Neural-network predictions (not first-principles results)

Calculations on N₂PdSi₃ (space group P31m) with ML-DFT-r2SCAN yield an interband ε2 (1.25 eV) of 10.0.
Calculations on Rb3CuBr6 (space group R-3m) with ML-DFT-r2SCAN yield a cohesive energy of 2.67 eV/atom.
Calculations on LaYCdAl (space group P4mm) with ML-DFT-r2SCAN yield a volume of 26.9 Å³/atom.
With ML-DFT-r2SCAN, we obtain for Li₂AgP (space group F4̄3m) an electron polaron binding of 8 meV.